Fm-3m Au(111)/Cmcm ScGe(010), coincidence cell 3 / ML-r2SCAN+rVV10 (remark: this method failed a lab check) / work of separation per unit area: 2.38 J/m²
Mg0.125Cd0.1875Zn0.6875O/Mg0.375Zn0.625O on AlN(0001) / ML-HSE06 with spin–orbit coupling (remark: this method failed a lab check) / ΔE_v (first layer relative to the second layer): 0.32 eV